Approximate values: calculated results with some random noise added.

Approximate HSE segregation energy (from the interior of In0.5Al0.5P) for substitutional Bi on the P site at the In0.5Al0.5P/In0.5Ga0.5P(001) interface (1.55×10¹⁴ per cm²): about -0.1 eV.
Result for Si0.5Ge0.5 on Ge(001) with a substitutional C impurity (Ge or Si site) at the interface (1.55×10¹⁴ per cm²) (remark: the alloy is an ordered stand-in), approximate HSE level, segregation energy (from the interior of Si0.5Ge0.5): about 0.0 eV.
If you need the segregation energy (from the interior of GaN) for Cd incorporated on Al or Ga sites at the AlN/GaN(0001) heterojunction interface (2.85×10¹⁴ per cm²), approximate r²SCAN gives 0.0 eV.
The segregation energy (from the interior of In0.5Al0.5As) that approximate HSE assigns to substitutional O on the As site at the In0.5Al0.5As/In0.5Ga0.5As(001) interface (1.44×10¹⁴ per cm²) is 0.0 eV.
The approximate r²SCAN segregation energy (from the interior of Si) for bismuth occupying germanium or silicon sites at the interface of silicon grown on (001)-oriented Si0.75Ge0.25 (1.66×10¹⁴ per cm²) (remark: the alloy is an ordered stand-in) is -0.1 eV.
The approximate r²SCAN functional places the segregation energy (from the interior of In0.5Al0.5As) for boron incorporated on aluminum, gallium or indium sites at the interface between In0.5Al0.5As and the In0.5Ga0.5As(001) substrate (0.72×10¹⁴ per cm²) at -0.1 eV.
The approximate r²SCAN data give the segregation energy (from the interior of Si) for Si0.5Ge0.5 on (001) Si with Al substitution for either Ge or Si at the interface (0.84×10¹⁴ per cm²) (remark: the alloy is an ordered stand-in) as about -0.3 eV.
According to approximate r²SCAN, the segregation energy (from the interior of GaN) for substitutional S on the N site at the In0.25Ga0.75N/GaN(0001) interface (0.95×10¹⁴ per cm²) equals -0.69 eV.
The table lists the approximate r²SCAN segregation energy (from the interior of Ge) for Tl_Ge or Tl_Si at the Ge/Si0.25Ge0.75(001) heterointerface (0.79×10¹⁴ per cm²) (remark: the alloy is an ordered stand-in) as about -0.04 eV.
